Compound & Space group & Functional & Free-carrier plasma frequency [eV] \\
\hline
tetragonal BaSr$_2$La$_3$Te$_2$O$_4$ & P$\bar{4}$m2 & ML-r2SCAN meta-GGA & 2.16 \\
La4CuSi3 & Pmm2 & ML-r2SCAN meta-GGA & 2.11 \\
orthorhombic Al$_{28}$Fe$_3$Ir$_8$Ru & Pmm2 & ML-r2SCAN meta-GGA & 2.37 \\
Zn2Ga3Al2 & Immm & ML-r2SCAN meta-GGA & 9.23 \\